{"compound": "La2SnOS4", "space_group": "Pbam", "system": "interstitial La", "method": "ML-DD-RSH-CAM", "remark": "further charges may be stable", "transition level ε(0/+) measured from the VBM [eV]": 1.7}
{"compound": "Cu2BeSnSe4", "space_group": "I-42m, tetragonal", "method": "ML-r2SCAN meta-GGA", "static dielectric constant κ": 13}